Estimates for ideal, clean interfaces

[ML-predicted r2SCAN+rVV10] film of LiCoO2(0001) (R-3m) on Zn2PN3(100) (Cmc2_1): work of interfacial separation = 1.31 J m-2
[ML-predicted r2SCAN+rVV10] P63mc MoN(11-20) on Fd-3m LaPt2(111): work of interfacial separation = 3.39 J m-2
[ML-predicted r2SCAN+rVV10] film of YAg(111) (Pm-3m) on YB2(10-11) (P6/mmm): work of interfacial separation = 2.23 J m-2
[ML-predicted r2SCAN+rVV10] film of NiB(010) (Cmcm) on BaS3(100) (P-42_1m) (remark: this method failed a lab check: work of separation): work of interfacial separation = 1.01 J m-2
[ML-predicted r2SCAN+rVV10] W(110) on Mo2N(101) (anti-anatase structure) (remark: this method has passed no lab check, and failed one on pairs that react): work of separation (WoS) = 4.75 J m-2
[ML-predicted r2SCAN+rVV10] film of TiRe(100) (Pm-3m) on Ti3SiC2(0001) (P6_3/mmc): work of interfacial separation = 6.61 J m-2
[ML-predicted r2SCAN+rVV10] film of Ag(100) (Fm-3m) on InS(101) (Pnnm) (remark: this method failed a lab check: work of separation): work of interfacial separation = 1.02 J m-2
[ML-predicted r2SCAN+rVV10] film of PrMg(111) (Pm-3m) on Fe(100) (Im-3m): work of interfacial separation = 2.92 J m-2
[ML-predicted r2SCAN+rVV10] film of Ta4N5(001) (I4/m) on V3Si(100) (Pm-3n): work of interfacial separation = 3.77 J m-2
[ML-predicted r2SCAN+rVV10] P63/mmc Ta2AlC(0001) on Pm-3m SmRh(111): work of interfacial separation = 4.11 J m-2
[ML-predicted r2SCAN+rVV10] Fd-3m SrPd2(111) on P42/mnm MnF2(100) (remark: this method failed a lab check: work of separation): work of interfacial separation = 1.19 J m-2
[ML-predicted r2SCAN+rVV10] film of Sc2O2S(0001) (P6_3/mmc) on GaSb(110) (F-43m): work of interfacial separation = 0.24 J m-2
[ML-predicted r2SCAN+rVV10] Bi(0001) bonded to rutile-structured TiO2(100) (remark: this method failed a lab check: a work of adhesion's change between two substrates): work of separation (WoS) = 0.3 J m-2
[ML-predicted r2SCAN+rVV10] Ir(001) bonded to NbC(110) (remark: this method has passed no lab check, and failed one on pairs that react): work of separation (WoS) = 5.44 J m-2
[ML-predicted r2SCAN+rVV10] film of PtSn2(111) (Fm-3m) on MoS2(0001) (R3m) (remark: this method failed a lab check: work of separation): work of interfacial separation = 0.42 J m-2
[ML-predicted r2SCAN+rVV10] film of LiC(101) (Immm) on SiB3(110) (Imma): work of interfacial separation = 2.16 J m-2